Approximate values from a learned model for possibly hypothetical materials (not simulated directly).

When the a-Hf0.6Tb0.4O1.8–WS2 monolayer interface is calculated with ML-r2SCAN with hybrid band edges (remark: a learned potential made the glass; this method failed a lab check; 4f levels left out), the electron injection barrier is 2.61 eV. When the a-NdO1.09N0.27–GaN interface is calculated with ML-r2SCAN with hybrid band edges (remark: a learned potential made the glass; this method failed a lab check; 4f levels left out), the electron injection barrier is 0.75 eV. We ran ML-r2SCAN with hybrid band edges on the a-Ge0.6Ga0.4O1.8–GaN interface (remark: a learned potential made the glass; this method failed a lab check) and found that its electron injection barrier is 0.82 eV. We ran ML-r2SCAN with hybrid band edges on amorphous Al0.6Ca0.4O1.3 on 4H-SiC (remark: a learned potential made the glass; this method failed a lab check) and found that its electron injection barrier is 0.65 eV. When the a-Y0.8B0.2O1.5–Ge interface is calculated with ML-r2SCAN with hybrid band edges (remark: a learned potential made the glass; this method failed a lab check), the electron injection barrier is 2.85 eV. We ran ML-r2SCAN with hybrid band edges on the a-Al0.9Er0.1O1.5–4H-SiC interface (remark: a learned potential made the glass; this method failed a lab check; 4f levels left out) and found that its electron injection barrier is 0.94 eV. We ran ML-r2SCAN with hybrid band edges on the a-Al0.7Ca0.3O1.35–SiGe interface (remark: a learned potential made the glass; this method failed a lab check) and found that its electron injection barrier is 2.18 eV. We ran ML-r2SCAN with hybrid band edges on the a-AlNO4–MoS2 monolayer interface (remark: a learned potential made the glass; this method failed a lab check) and found that its electron injection barrier is 1.75 eV. When amorphous P0.8Ti0.2O2.4 on InGaAs2 is calculated with ML-r2SCAN with hybrid band edges (remark: a learned potential made the glass; this method failed a lab check), the electron injection barrier is 2.89 eV. When the a-Sc0.8Ba0.2O1.4–InGaAs2 interface is calculated with ML-r2SCAN with hybrid band edges (remark: a learned potential made the glass; this method failed a lab check), the electron injection barrier is 2.78 eV. When the a-Al0.6Hf0.4O1.46N0.16–WS2 monolayer interface is calculated with ML-r2SCAN with hybrid band edges (remark: a learned potential made the glass; this method failed a lab check), the electron injection barrier is 1.85 eV. We ran ML-r2SCAN with hybrid band edges on the a-Sc0.8Er0.2O1.5–GaN interface (remark: a learned potential made the glass; this method failed a lab check; 4f levels left out) and found that its electron injection barrier is 1.64 eV. When the a-Nd0.7Zr0.3O1.65–GaAs interface is calculated with ML-r2SCAN with hybrid band edges (remark: a learned potential made the glass; this method failed a lab check; 4f levels left out), the electron injection barrier is 1.87 eV. When the a-Zr0.8Pr0.2O1.9–MoS2 monolayer interface is calculated with ML-r2SCAN with hybrid band edges (remark: a learned potential made the glass; this method failed a lab check; 4f levels left out), the electron injection barrier is 2.48 eV. When amorphous Ca0.9Dy0.1O1.05 on 4H-SiC is calculated with ML-r2SCAN with hybrid band edges (remark: a learned potential made the glass; this method failed a lab check; 4f levels left out), the electron injection barrier is -0.66 eV. We ran ML-r2SCAN with hybrid band edges on amorphous Dy0.6La0.4O1.5 on InAs (remark: a learned potential made the glass; this method failed a lab check; 4f levels left out) and found that its electron injection barrier is 3.17 eV.